Estimated by a model fitted to DFT

At the surrogate HSE06 level, a complex of B incorporated on the Ga sublattice and Fe incorporated on the Ga sublattice (BGa–FeGa) in β-Ga2O3 (C2/m) shows an E_b for Fermi energy at mid-gap (isolated defects minus complex) of 0.08 eV.

According to ML-predicted HSE06, a complex of the O vacancy and an interstitial Cr atom (V_O–Cr_i) in HfO2 (Pca2_1) has an E_b for V_O²⁺ + Cr_i¹⁺ -> (V_O–Cr_i)³⁺ (isolated defects minus complex) of 0.37 eV.